Surrogate-model predictions

ML-predicted HSE06 gives vacancy-mediated Hf diffusion in GaSb (F-43m) (zinc-blende, on Ga's site, paired with a vacancy of Ga, charge 0) a long-range migration barrier of 1.89 eV.